# Values estimated by a neural network (not calculations)

ML-DFT (r2SCAN) run on (010) SrLaNiSbO₆ surface in Pc finished: E_vac − E_VBM = 5.80 eV
ML-r2SCAN+rVV10 run on SnNb2O7 in Cm, (021) surface finished: E_vac − E_VBM = 7.49 eV
ML-DFT (r2SCAN) run on (111) C₁₄H₁₆O₄Se surface in C2/c finished: E_vac − E_VBM = 5.58 eV
ML-r2SCAN+rVV10 run on SbOBr (antimony oxybromide) in P1̄, (011̄) slab finished: E_vac − E_VBM = 6.52 eV